ML-r2SCAN+rVV10 gives Sr2HgSnSe2S2(100) in C2 an ionisation energy of 5.09 eV.
ML-r2SCAN+rVV10 gives the (100) surface plane of silver strontium bromide (Ag3Sr2Br7) in Cmc21 an ionisation energy of 6.33 eV.
ML-DFT (r2SCAN) predicts that the (11-1) surface plane of thallium vanadium oxide (TlV3O9) in C2/c has an ionisation energy of 8.34 eV.
ML-r2SCAN+rVV10 gives PtSe2O7(100) in Cmcm an ionisation energy of 7.12 eV.
ML-DFT (r2SCAN) gives AsSe2(001) in C2 an ionisation energy of 5.37 eV.
ML-r2SCAN+rVV10 gives the (11-20) surface of Be3ZnTe4 in P3m1 an ionisation energy of 5.46 eV.
ML-r2SCAN+rVV10 gives Ba3BiBO3(11-28) in P63/mmc an ionisation energy of 2.74 eV.
ML-r2SCAN+U predicts that Na2SrVO(PO4)2(100) in C2/m has an ionisation energy of 5.59 eV.